Ge(110) on a CdAl2S4(110) [Fd-3m] substrate, fit 2 | ML-r2SCAN+rVV10 with HSE06 band edges | valence band discontinuity ΔE_v (positive if higher in the film): 2.36 eV
NH4AmHP3O10 (P-1, no. 2) | ML-r2SCAN+rVV10 | predicted E_gap: 0.78 eV
Lu4Ti3SnSb4O24 (Cc, no. 9) | ML-HSE06 hybrid DFT | predicted E_gap: 4.36 eV
Fr7Sc3TlGa7S19 (P-42m, no. 111) | ML-r2SCAN+rVV10 | hole effective mass m_p*: 3.4 m₀
β-ScGaO3/β-Al0.25Ga1.75O3 on β-Ga2O3(001) | an ML model of a dielectric-dependent hybrid+SOC (remark: this method failed a lab check) | conduction band discontinuity ΔE_c (positive if higher in the second layer): -0.87 eV
BaAl2S4 (barium thioaluminate) (I4/m, no. 87), (310) surface | ML-r2SCAN meta-GGA | E_vac − E_VBM: 6.03 eV
ZrBiS (P2_13, no. 198) | ML-HSE06 hybrid DFT | predicted E_gap: 0.00 eV
Tc2GaNiSi2 (C2, no. 5) | ML-HSEsol (remark: without LO-TO splitting) | top zone-centre optical mode: 434 1/cm
C10H8Cl2O3 (Cc, no. 9) | ML-r2SCAN+rVV10 | CBM effective mass: 7.4 m₀
a-ZrO0.8N0.8 gate dielectric on InAs | ML-r2SCAN with hybrid band edges (remark: a learned potential made the glass; this method failed a lab check) | conduction band discontinuity ΔE_c (positive if higher in the insulator): 1.88 eV
monolayer MoSSe (S side down) on Ti(0001) | ML-r2SCAN+rVV10 with HSE06 band edges (remark: this method failed a lab check) | Φ_Bn: 0.80 eV
In0.75Ga0.25As0.6875P0.3125–InAs heterointerface (substrate: GaAs(001)) | ML-HSE06+SOC (remark: this method failed a lab check) | valence band discontinuity ΔE_v (positive if higher in the first layer): -0.24 eV
Zn8(VO)(O2)7 (C2) | ML-r2SCAN meta-GGA | high-frequency dielectric constant ε_∞ (r2SCAN): 4.88
ordered BeTe0.8Se0.2 (I-4m2, no. 119) | ML-r2SCAN+rVV10 | CBM effective mass: 0.38 m₀
Li3BiTe (P4/nmm, no. 129) | ML-r2SCAN+rVV10 | shear modulus: 18.0 GPa
a-Y0.6Zr0.4O1.7 gate dielectric on 1L MoS2 | ML-r2SCAN with hybrid band edges (remark: a learned potential made the glass; this method failed a lab check) | conduction band discontinuity ΔE_c (positive if higher in the insulator): 3.10 eV
Au3Si/a-HfO2 stack | ML-r2SCAN meta-GGA (remark: a learned potential made the glass) | rigid work of separation: 1.36 J/m²
SrTiO3–AgTa0.25Nb0.75O3 heterointerface (substrate: LaGaO3(001)) | an ML model of a dielectric-dependent hybrid+SOC (remark: this method failed a lab check) | conduction band discontinuity ΔE_c (positive if higher in the second layer): -0.58 eV
a-Hf0.7Al0.3O1.85 gate dielectric on GaAs | ML-r2SCAN with hybrid band edges (remark: a learned potential made the glass; this method failed a lab check) | conduction band discontinuity ΔE_c (positive if higher in the insulator): 2.22 eV
CsSr2Br5 (P2_1/c, no. 14) | ML-r2SCAN+rVV10 | hole effective mass m_p*: 5.9 m₀
lead in palladium at 450 K | ML-r2SCAN meta-GGA | grain boundary segregation free energy: -0.36 eV
ordered Mg0.8Zn0.2S (R3m, no. 160) | ML-HSE06 hybrid DFT | predicted E_gap: 3.81 eV
LiSr2ThO8 (I-4m2) | ML-HSE06 hybrid DFT | predicted E_gap: 4.73 eV
AlSi8As (Pmn2_1, no. 31) | ML-r2SCAN+rVV10, quasi-harmonic to first order | α_V/3 at 300 K (r2SCAN): 3.4 10⁻⁶/K
amorphous Si0.65Hf0.35O1.217N0.522 | ML-r2SCAN+rVV10 (remark: a learned potential made the glass) | tensile modulus: 123 GPa
ordered ScTe0.2Se0.8 (Immm, no. 71) | ML-r2SCAN meta-GGA | shear modulus: 39.4 GPa
amorphous Al39N49Co12 | ML-r2SCAN meta-GGA (remark: a learned potential made the glass; the modulus is about 15% above a fully relaxed glass's) | tensile modulus: 206 GPa
TiCu2Al/AlP(001) | ML-r2SCAN with HSE06 band edges (remark: this method failed a lab check) | Φ_Bn: 0.50 eV
Y3Zn11GaSiPt2 (P4/mmm, no. 123) | ML-r2SCAN meta-GGA | bare plasma frequency ω_pl: 4.28 eV
Ba3MgNb2O9(11-20) with a Re(10-10) overlayer | ML-r2SCAN+rVV10 with HSE06 band edges (remark: this method failed a lab check) | Φ_Bn: 0.34 eV
Ca3AlN3 (P6_3/m, no. 176) | ML-r2SCAN meta-GGA | shear modulus: 53 GPa
monolayer WSSe (S side down) on TaC(100) | ML-r2SCAN+rVV10 | unrelaxed W_sep: 0.67 J/m²